Values estimated by a neural network (not calculations).

Task: estimate the ML-DFT-HSE06 result for V$_{3}$Ba$_{6}$SbO$_{16}$ [R3m].
Answer: electronic contribution to the dielectric constant 3.43

Q: What does ML-DFT-HSE06 give for LaTcTeO6 [P-31c]?
A: The electronic contribution to the dielectric constant is 4.66.

Q: What does ML-DFT-HSE06 give for HgTl$_{2}$Y$_{2}$Ge$_{2}$Te$_{8}$ [P4$_{2}$/mmc]?
A: The electronic contribution to the dielectric constant is 11.9.

Q: What does ML-DFT-HSE06 give for Ga$_{4}$InScBr$_{2}$O$_{13}$ [I$\bar{4}$m2]?
A: The electronic contribution to the dielectric constant is 3.97.

Task: estimate the ML-DFT-HSE06 result for SrBa$_{2}$B$_{10}$O$_{14}$F$_{8}$ [P$\bar{1}$].
Answer: electronic contribution to the dielectric constant 2.24

Task: estimate the ML-HSE06, on the structure from r2SCAN+U result for NiSi$_{2}$O$_{5}$ [P$\bar{1}$].
Answer: electronic contribution to the dielectric constant 2.74

Task: estimate the ML-r2SCAN+U and HSE06 result for Co$_{3}$Fe$_{4}$As$_{6}$O$_{24}$ [P$\bar{1}$].
Answer: electronic contribution to the dielectric constant 3.75

Q: What does ML-DFT-r2SCAN give for ZrAgKTe$_{3}$ [P2$_{1}$/m]?
A: The optical dielectric constant calculated with r2SCAN is 9.4.